Estimated by a model fitted to DFT

ZnSiAs₂ (110) [I-42d]/Sb₂S₃ (100) [Pnma] stack by ML-predicted r2SCAN+rVV10 → work per unit area to separate the interface into two free surfaces 0.36 J m-2
P-62m Pd2Ge(11-21) on Pnma GeS(100) by ML-predicted r2SCAN+rVV10 (remark: this method failed a lab check: work of separation) → work per unit area to separate the interface into two free surfaces 0.86 J m-2
Li (110) on LaPO₄ (001) (monazite type) by ML-predicted r2SCAN+rVV10 (remark: this method failed a lab check: a work of adhesion's change between two substrates) → reversible work per unit area to separate the interface into two free surfaces 1.1 J m-2
Cu₂SnTe₃ (121) [Imm2]/Pd₃Sn (111) [Pm-3m] stack by ML-predicted r2SCAN+rVV10 → work per unit area to separate the interface into two free surfaces 1.49 J m-2
Pm-3m TmIn3(110) on Fm-3m Cu(110) by ML-predicted r2SCAN+rVV10 → work per unit area to separate the interface into two free surfaces 2.58 J m-2
K₃OI (100) [Pm-3m]/MgO₂H₂ (0001) [P-3m1] stack by ML-predicted r2SCAN+rVV10 → work per unit area to separate the interface into two free surfaces 0.79 J m-2
CoAl (110) [Pm-3m]/Ag (100) [Fm-3m] stack by ML-predicted r2SCAN+rVV10 → work per unit area to separate the interface into two free surfaces 2.47 J m-2
Cu (001) on HfO₂ (001) (baddeleyite structure) by ML-predicted r2SCAN+rVV10 (remark: this method failed a lab check: a work of adhesion's change between two substrates) → reversible work per unit area to separate the interface into two free surfaces 1.28 J m-2
Li (100) [Im-3m]/TiGa₃ (112) [I4/mmm] stack by ML-predicted r2SCAN+rVV10 → work per unit area to separate the interface into two free surfaces 1.6 J m-2
MgAl₂C₂ (10-11) [P-3m1]/GaN (10-10) [P6₃mc] stack by ML-predicted r2SCAN+rVV10 → work per unit area to separate the interface into two free surfaces 1.56 J m-2
YCu₅ (0001) [P6/mmm]/VTc (111) [Pm-3m] stack by ML-predicted r2SCAN+rVV10 → work per unit area to separate the interface into two free surfaces 3.54 J m-2
Ni₃Sn₄ (100) [C2/m]/YSi₂ (10-10) [P6/mmm] stack by ML-predicted r2SCAN+rVV10 → work per unit area to separate the interface into two free surfaces 2.65 J m-2
BaMoO₃ (110) [Pm-3m]/PrMg (100) [Pm-3m] stack by ML-predicted r2SCAN+rVV10 → work per unit area to separate the interface into two free surfaces 2.46 J m-2
IrGe₄ (0001) [P3₁21]/InN (0001)A [P6₃mc] stack by ML-predicted r2SCAN+rVV10 (remark: this method failed a lab check: work of separation) → work per unit area to separate the interface into two free surfaces 2.76 J m-2
InSe (0001) [P6₃/mmc]/RbTmO₂ (0001) [R-3m] stack by ML-predicted r2SCAN+rVV10 → work per unit area to separate the interface into two free surfaces 0.27 J m-2
TmIn₃ (100) [Pm-3m]/NiGe (001) [Pnma] stack by ML-predicted r2SCAN+rVV10 → work per unit area to separate the interface into two free surfaces 2.2 J m-2